Approximate values from a learned model for real and hypothetical materials (not calculations).

Calculations on SrHg<sub>2</sub>GePb<sub>3</sub>O<sub>8</sub> (space group P-1, triclinic) with ML-r²SCAN yield a hole eff. mass of 2.3 m_e.
Calculations on LiZrNiIn (space group F-43m) with ML-r²SCAN yield a hole eff. mass of 0.9 m_e.
Calculations on MnMgSe<sub>2</sub>O<sub>6</sub> (space group C2/c, monoclinic) with ML-r2SCAN+U yield a hole eff. mass of 10 m_e.
With ML-r2SCAN+rVV10, we obtain for C<sub>4</sub>H<sub>12</sub>Zr<sub>6</sub>O<sub>4</sub>S<sub>2</sub> (space group C2/c, monoclinic) a hole eff. mass of 2.1 m_e.
With ML-r2SCAN+rVV10, we obtain for Al<sub>2</sub>GdAs<sub>6</sub>S<sub>11</sub>Cl<sub>9</sub> (space group P2<sub>1</sub>, monoclinic) a hole eff. mass of 7 m_e.
With ML-r2SCAN+rVV10, we obtain for NbPH<sub>38</sub>Se<sub>20</sub>O<sub>2</sub> (space group P2<sub>1</sub>, monoclinic) a hole eff. mass of 8 m_e.
With ML-r²SCAN, we obtain for Sr<sub>4</sub>Al<sub>4</sub>Zn<sub>4</sub>SbRhO<sub>18</sub> (space group Cmmm, orthorhombic) a hole eff. mass of 5 m_e.
Calculations on titanium cobalt oxide (TiCoO<sub>4</sub>) (space group P-1, triclinic) with ML-r2SCAN+U yield a hole eff. mass of 3 m_e.